Predictions of a model fitted to DFT (not first-principles results)

formula, space group, method, formation energy [eV per atom]
C16H22Sb10O10, P-1, ML-r²SCAN+rVV10, -0.39